Rough figures, taken from calculations and perturbed at random

When the C_O substitutional defect with Zr substituting for Hf as its nearest neighbour in polar orthorhombic HfO2 is calculated with approximate HSE06, the stabilization energy of the pair in C_O(+1) + Zr_Hf(0) → C_O–Zr_Hf(+1) is 0.09 eV.

We ran approximate HSE06 on a nearest-neighbor pair of sulfur in place of one oxygen atom and aluminum substituting for silicon in alpha-quartz SiO2 (space group P3221) and found that its association energy for Al_Si(-1) + S_O(0) → Al_Si–S_O(-1) is 0 eV.

When Sr on Zr's site next to interstitial F in monoclinic ZrO2 (space group P21/c) is calculated with approximate HSE06 (remark: Sr_Zr–F_i can rearrange into a lower defect; F_i can rearrange into a lower defect), the energy gain upon Sr_Zr(-2) + F_i(-1) → Sr_Zr–F_i(-3) is 0.39 eV.